Surrogate-model predictions for known or invented materials (not simulated directly).

* Li6CeZr2N6 (P-31m), neutral vacancy on the N sublattice, N-rich chemical potentials: ML-r2SCAN formation enthalpy 3.69 eV
* AgMgBeAlTe4 (Pc), neutral vacancy on the Te sublattice, Te-rich chemical potentials: ML-r2SCAN formation enthalpy 2.85 eV
* Y2Ta2TiBi2Rh8 (Pm), neutral vacancy on the Bi sublattice, Bi-rich chemical potentials: ML-r2SCAN formation enthalpy 2.52 eV
* Zn3Mo2N4 (P-3m1), neutral N vacancy, N-rich: ML-r2SCAN formation enthalpy 1.05 eV
* Y8V7N6 (R-3m), neutral vacancy on the N sublattice, N-rich chemical potentials: ML-r2SCAN formation enthalpy 4.25 eV
* NaCa3SiS3 (Pban), neutral vacancy on the Ca sublattice, Ca-rich chemical potentials: ML-r2SCAN formation enthalpy 3.38 eV
* Al2WO6 (P2_12_12_1), neutral vacancy on the W sublattice, W-rich chemical potentials: ML-r2SCAN formation enthalpy 15.47 eV
* Mo3Ir2C4 (P6_3/mmc), neutral vacancy on the C sublattice, C-rich chemical potentials: ML-r2SCAN formation enthalpy 1.26 eV
* ZrV6Ge6 (P6/mmm), neutral vacancy on the Ge sublattice, Ge-rich chemical potentials: ML-r2SCAN formation enthalpy 2.69 eV
* Ta5VIr2 (P-4m2), neutral vacancy on the Ir sublattice, Ir-rich chemical potentials: ML-r2SCAN formation enthalpy 5.33 eV
* Zr3Rh10Sb20 (Pmma), neutral vacancy on the Sb sublattice, Sb-rich chemical potentials: ML-r2SCAN formation enthalpy 1.74 eV
* BaSiGa2Se6 (P1), neutral vacancy on the Ga sublattice, Ga-rich chemical potentials: ML-r2SCAN formation enthalpy 3.50 eV
* WCr (Pm-3m), neutral vacancy on the W sublattice, W-rich chemical potentials: ML-r2SCAN formation enthalpy 3.47 eV
* InTi4N5 (Immm), neutral vacancy on the N sublattice, N-rich chemical potentials: ML-r2SCAN formation enthalpy 1.74 eV
* Sr2Bi2Se5 (P-3m1), neutral Se vacancy, Se-rich: ML-HSE06+D3 formation enthalpy 2.28 eV
* YInTe2 (R-3m), neutral vacancy on the Te sublattice, Te-rich chemical potentials: ML-r2SCANh formation enthalpy 3.75 eV
* ZrTe2 (P-3m1), neutral Te vacancy, Te-rich: ML-r2SCAN+rVV10 formation enthalpy 2.87 eV
* Cu2Ta2O7 (Fd-3m), neutral vacancy on the O sublattice, O-rich chemical potentials: ML-HSE06 formation enthalpy 2.09 eV
* InMoO3 (P2_1/c), neutral vacancy on the O sublattice, O-rich chemical potentials: ML-r2SCAN formation enthalpy 4.24 eV
* CuBeGaTe3 (Cc), neutral Cu vacancy, Cu-rich: ML-r2SCAN formation enthalpy 0.20 eV
* CaY4CuAlBi (Ima2), neutral vacancy on the Bi sublattice, Bi-rich chemical potentials: ML-r2SCAN formation enthalpy 3.72 eV
* Sr4Ta3Nb2O11 (R-3m), neutral vacancy on the Sr sublattice, Sr-rich chemical potentials: ML-r2SCAN formation enthalpy 2.40 eV
* BaV3O7 (Pnma), neutral vacancy on the Ba sublattice, Ba-rich chemical potentials: ML-r2SCAN+U formation enthalpy 7.43 eV
* SnGe2Si (Pc), neutral Sn vacancy, Sn-rich: ML-r2SCAN formation enthalpy 2.75 eV
* Rb4BaHg2Se7 (Pnnn), neutral Hg vacancy, Hg-rich: ML-r2SCAN+rVV10 formation enthalpy 1.64 eV
* KBaBi2O6 (I-42m), neutral vacancy on the O sublattice, O-rich chemical potentials: ML-r2SCAN formation enthalpy 1.15 eV
* GaAlSb2 (R3m), neutral vacancy on the Sb sublattice, Sb-rich chemical potentials: ML-r2SCAN+rVV10 formation enthalpy 3.43 eV
* Cu2GaSb2S (Cc), neutral vacancy on the Cu sublattice, Cu-rich chemical potentials: ML-r2SCAN formation enthalpy 0.51 eV
* Sr6Sc5N9 (P-3m1), neutral vacancy on the N sublattice, N-rich chemical potentials: ML-r2SCAN formation enthalpy 2.53 eV
* Ca5La2Hf3Th3Ni9 (C222), neutral Th vacancy, Th-rich: ML-r2SCAN formation enthalpy 2.82 eV
* Ba8Li2Zr2Al5C2N11 (C2), neutral vacancy on the N sublattice, N-rich chemical potentials: ML-r2SCAN formation enthalpy 3.22 eV
* GeTe (germanium telluride) (Pnma), neutral vacancy on the Te sublattice, Te-rich chemical potentials: ML-r2SCAN+rVV10 formation enthalpy 1.86 eV